Rough figures, taken from calculations and perturbed at random

Calculations on Ag_i migration in SiO2 (P3221, No. 154) (α-quartz, q=0, unpaired electrons: 1) with approximate r2SCAN (remark: The lowest form's or the saddle's largest moves, in the smaller cell and then in HSE06, add up to over 0.8 Å, so HSE06's value is less sure) yield a migration barrier (along [0 0 1]) of 0.22 eV. Calculations on Al migration by the vacancy mechanism in NiSi (Pnma) (orthorhombic, on Ni's site, paired with a vacancy of Ni) with approximate r2SCAN yield a migration barrier (along [0 1 0]) of 2.39 eV. With approximate HSE06, we obtain for F_i migration in C (Fd-3m, No. 227) (diamond-cubic, q=+1) (remark: The program warned of excitonic_instability at the lowest form or on the highest hop, so an electronic state may not be the lowest; At the highest saddle the closed shell isn't the lowest electronic state; If the spin changes on the way, to 2 unpaired electrons, the barrier in HSE06 could be as low as 4.49 eV) a migration barrier (in all three dimensions) of 4.68 eV. Calculations on diffusion of rhodium-site indium via rhodium vacancies in Rh with approximate r2SCAN yield a migration barrier (in all three dimensions) of 1.82 eV. Calculations on Au_i migration in Si3N4 (P63/m, No. 176) (β-phase, q=-1) with approximate HSE06 yield a migration barrier (along [0 0 1]) of 0.06 eV. With approximate HSE06, we obtain for B_i migration in Si2N2O (Cmc21, No. 36) (orthorhombic, q=-1) a migration barrier (within the (0 0 1) plane) of 3.54 eV. Calculations on diffusion of germanium-site yttrium via germanium vacancies in GeO2 (P42/mnm, No. 136) (rutile, q=-5) with approximate r2SCAN (remark: The guest and the vacancy have formal charges of one sign, so they may repel, and be kept together only by the definition) yield a migration barrier (within the (1 1 0) plane) of 2.55 eV. Calculations on Fe_i migration in MoS2 (P63/mmc, No. 194) (bulk 2H, q=+1, unpaired electrons: 3) with approximate r2SCAN yield a migration barrier (within the (0 0 1) plane) of 0.6 eV. With approximate HSE06, we obtain for Al migration by the vacancy mechanism in TiO2 (I41/amd) (anatase, on Ti's site, paired with a vacancy of Ti, charge -5) (remark: The guest and the vacancy have formal charges of one sign, so they may repel, and be kept together only by the definition) a migration barrier (within the (1 0 -1) plane) of 1.81 eV. With approximate r2SCAN, we obtain for Zr migration by the interstitial mechanism in MgO (Fm-3m) (rock-salt, charge +2, unpaired electrons: 2) (remark: In r2SCAN a form with the displaced host atom further from the guest, or the host further rearranged, lies up to 0.6 eV below the lowest compact form; If the spin changes on the way, to 0 unpaired electrons, the barrier in r2SCAN could be as low as 0.55 eV; If the spin changes on the way, to 0 unpaired electrons, the barrier in HSE06 could be as low as 0.45 eV) a migration barrier (in all three dimensions) of 1.38 eV. With approximate HSE06, we obtain for Cl_i migration in Sc2O3 (Ia-3, No. 206) (bixbyite, q=-1) (remark: In r2SCAN a form with the displaced host atom further from the guest, or the host further rearranged, lies up to 0.6 eV below the lowest compact form) a migration barrier (in all three dimensions) of 1.82 eV. Calculations on La_i migration in InP (q=+3) with approximate r2SCAN yield a migration barrier (in all three dimensions) of 0.32 eV. Calculations on diffusion of tantalum-site silver via tantalum vacancies in TaC (Fm-3m, No. 225) (rock-salt) with approximate r2SCAN (remark: The lowest form has the vacancy as far from the guest as the definition allows, so they may repel, and be kept together only by the definition) yield a migration barrier (in all three dimensions) of 4.2 eV. With approximate r2SCAN, we obtain for Ru migration by the vacancy mechanism in NiSi2 (Fm-3m) (fluorite-type, on Ni's site, paired with a vacancy of Ni) (remark: The final single points moved r2SCAN's barrier by +0.33 eV, so it depends on the k-points, or on which electronic state a run finds; In r2SCAN the search met a form with two or more host atoms on other elements' sites, 2.3 eV under the path's top; The r2SCAN search in 96 sites also met a path whose top is at only about 3.0 eV) a migration barrier (in all three dimensions) of 4.22 eV. With approximate HSE06, we obtain for Mn_i migration in BAs (F-43m, No. 216) (zinc-blende, q=+1, unpaired electrons: 4) a migration barrier (in all three dimensions) of 1.67 eV. With approximate HSE06, we obtain for Sb migration by the interstitial mechanism in Y2O3 (Ia-3) (bixbyite, charge +5) (remark: r2SCAN's barrier changed by -0.42 eV from the smaller supercell to the larger, so it may not be converged in the cell's size; In r2SCAN a form with the displaced host atom further from the guest, or the host further rearranged, lies up to 0.3 eV below the lowest compact form) a migration barrier (in all three dimensions) of 1.75 eV.